ML-estimated C_12 of rhombohedral C2 Ca1 Ni1 O6 (R3̄, rhombohedral) at 300 K: 100 GPa